Within ML-r2SCAN+rVV10 with HSE06 band edges, W(100) [Im-3m]/cubic MnS(100) (remark: this method failed a lab check) is found to have a Schottky barrier Φ$_n$ of 1.23 eV.
P63/mmc Ru(10-10) on Fdd2 Ag2O3(010) was studied in ML-r2SCAN+rVV10 with HSE06 band edges (remark: this method failed a lab check), where its Schottky barrier Φ$_n$ equals 0.30 eV.
rhombohedral NiS(11-20)/tetragonal LaCuOSe(101) was studied in ML-r2SCAN+rVV10 with HSE06 band edges (remark: this method failed a lab check), where its Schottky barrier Φ$_n$ equals 2.19 eV.
I4/mmm Pt2Si(100) on R-3c CaCO3(10-14) was studied in ML-r2SCAN+rVV10 with HSE06 band edges (remark: this method failed a lab check), where its Schottky barrier Φ$_n$ equals 3.88 eV.
Within ML-r2SCAN+rVV10 with HSE06 band edges, rhombohedral Bi(0001)/orthorhombic Ag$_3$AsS$_4$(010), coincidence cell 2 (remark: this method failed a lab check) is found to have a Schottky barrier Φ$_n$ of 0.28 eV.
cubic Nb(110)/monoclinic NiPS$_3$(001) was studied in ML-r2SCAN+rVV10 with HSE06 band edges (remark: this method failed a lab check), where its Schottky barrier Φ$_n$ equals 1.40 eV.
Within ML-r2SCAN+rVV10 with HSE06 band edges, cubic CoS$_2$(100)/trigonal BaSb$_2$O$_6$(10-12) (remark: this method failed a lab check) is found to have a Schottky barrier Φ$_n$ of 1.24 eV.
Within ML-r2SCAN+rVV10 with HSE06 band edges, tetragonal MnGa(001)/tetragonal YPO$_4$(100), coincidence cell 3 (remark: this method failed a lab check) is found to have a Schottky barrier Φ$_n$ of 2.74 eV.
hexagonal Pt$_2$Si$_3$(10-10)/tetragonal Pr$_2$O$_2$Te(101) was studied in ML-r2SCAN+rVV10 with HSE06 band edges (remark: this method failed a lab check; 4f levels left out), where its Schottky barrier Φ$_n$ equals 1.60 eV.
cubic Al(100)/monoclinic PbTi$_3$O$_7$(001) was studied in ML-r2SCAN+rVV10 with HSE06 band edges (remark: this method failed a lab check), where its Schottky barrier Φ$_n$ equals 0.55 eV.
Within ML-r2SCAN+rVV10 with HSE06 band edges, cubic Cu(111)/orthorhombic InS(010), coincidence cell 3 (remark: this method failed a lab check) is found to have a Schottky barrier Φ$_n$ of 0.83 eV.
Within ML-r2SCAN+rVV10 with HSE06 band edges, tetragonal CuAu(001)/rhombohedral CuAlO$_2$(01-12) (remark: this method failed a lab check) is found to have a Schottky barrier Φ$_n$ of 1.33 eV.